- (010)-oriented orthorhombic ZnGaSbTe surface in Pmn2_1: ML-r²SCAN ionization potential (IP) 4.77 eV
- 1L ZrNCl/TiN(100) interface: ML-r2SCAN+rVV10 with HSE06 band edges (remark: this method failed a lab check) ΦBn -0.04 eV
- (010)-oriented monoclinic ZnCAsP surface in Cc: ML-RPBE S adsorption energy (RPBE) -0.20 eV
- hexagonal Re(10-10)/tetragonal Ba2SnO4(001) stack: ML-r2SCAN+rVV10 (remark: this method failed a lab check) work of separation 1.32 J/m2